RbBa2Ge3SbHg (C2/m) | ML-r2SCAN+rVV10 | formation energy: -0.6 eV per atom